Learned estimates of DFT results for real and hypothetical materials (not first-principles results):

With ML-hybrid DFT (HSE06), we obtain for the S_Ga defect in ZnGa2S4 (Fd-3m) (remark: further charges may be stable) an acceptor ionization energy (0/-) of 1.7 eV.
With ML-DFT (r2SCAN), we obtain for the (10-1) surface of Ac2GaAlO6 (P21/m) (from the bulk band edges) an E_vac − E_VBM of 5.9 eV.
Calculations on Sc2Se3S (Cmme) with ML-DFT (r2SCAN) yield an effective mass of a hole (m*h) of 0.4 m_e.
With ML-DFT (r2SCAN), we obtain for an ordered Sc0.5In0.5N(001) slab (P4/mmm) a specific surface energy of 1.1 J m⁻².
Calculations on Pm-3m PdCu3(110) on C2/m Sc2Si2O7(010) with ML-r²SCAN+rVV10 (remark: this method failed a lab check) yield a W_sep of 1.3 J m⁻².
With ML-r²SCAN+rVV10 with HSE06 band edges, we obtain for hexagonal TaSi2(10-10) on top of orthorhombic YF3(111) (remark: this method failed a lab check) an n-type SBH of 3.1 eV.
With ML-r²SCAN+rVV10, we obtain for V5Se2 (Cmmm) a formation energy of -0.4 eV per atom.
With ML-DFT (r2SCAN), we obtain for La2ScPt3Si4 (P-4m2) a B0 of 130 GPa.